# ML estimates for real and hypothetical materials

Crystal	Space group	System	Functional	Estimated forbidden gap width at the crystal surface [eV]
calcium stannate	Pmmn	(011) surface plane	ML-r2SCAN	2.22